Pt2Al (Pnma, #62) was studied in ML-r²SCAN, where its plasma energy equals 4.09 eV.
Within ML-r²SCAN+D4, the (017) surface of Hf2Sc9Ti6In3C13 (Amm2) is found to have an E_vac − EF of 3.69 eV.